Output of a DFT surrogate for possibly hypothetical materials:

## IrPtO4 (P-1)
ML-r2SCAN+U results
bulk elastic modulus: 243 GPa

## Sc2Mg4Y3Na (C2)
ML-r²SCAN results
bulk elastic modulus: 37.8 GPa

## Mg12Hf9Pr2Si7 (Pmma)
ML-r²SCAN results
bulk elastic modulus: 79 GPa

## Co3U2Si (P6_3/mmc)
ML-r²SCAN results
bulk elastic modulus: 186 GPa

## Fe4GaZr4Ge3 (P6_3/mmc)
ML-r2SCAN+rVV10 results
bulk elastic modulus: 139 GPa

## Na3Li2SrNbNiAs4 (P1)
ML-r²SCAN results
bulk elastic modulus: 42.1 GPa

## Cr2Rb2O7 (P4_2/mnm)
ML-r²SCAN results
bulk elastic modulus: 20.1 GPa

## Tl3CeCl7 (Cm)
ML-r2SCAN+rVV10 results
bulk elastic modulus: 19.3 GPa

## CrLa3O6 (Ia-3)
ML-r2SCAN+U results
bulk elastic modulus: 129 GPa

## SnIn2Tl2Te4 (P2/c)
ML-r²SCAN results
bulk elastic modulus: 30.7 GPa

## Bi2SnTe4 (Cmcm)
ML-r2SCAN+rVV10 results
bulk elastic modulus: 35.1 GPa

## GaCa6Si2 (Immm)
ML-r²SCAN results
bulk elastic modulus: 35.0 GPa

## Au4PtBa7 (Cm)
ML-r²SCAN results
bulk elastic modulus: 22.8 GPa

## AlRuO4 (Cmmm)
ML-r²SCAN results
bulk elastic modulus: 235 GPa

## Al3PtDy (I4mm)
ML-r²SCAN results
bulk elastic modulus: 110 GPa

## BeP2Au2S7 (C2/m)
ML-r²SCAN results
bulk elastic modulus: 17.9 GPa

## Bi2SnSr (I-42d)
ML-r2SCAN+rVV10 results
bulk elastic modulus: 29.4 GPa

## Sn4TiZr3Se12 (P321)
ML-r2SCAN+rVV10 results
bulk elastic modulus: 29.3 GPa

## Bi2PbO5 (Pnma)
ML-r2SCAN+rVV10 results
bulk elastic modulus: 73 GPa

## AgErGe (I4_1md)
ML-r²SCAN results
bulk elastic modulus: 90 GPa

## YBa2O3 (I4mm)
ML-r2SCAN+rVV10 results
bulk elastic modulus: 73 GPa

## AuSn7Se2 (P-43m)
ML-r²SCAN results
bulk elastic modulus: 44.7 GPa

## BiHgSb (P2_1/m)
ML-r2SCAN+rVV10 results
bulk elastic modulus: 29.2 GPa

## Zr15CrO32 (P1)
ML-r²SCAN results
bulk elastic modulus: 200 GPa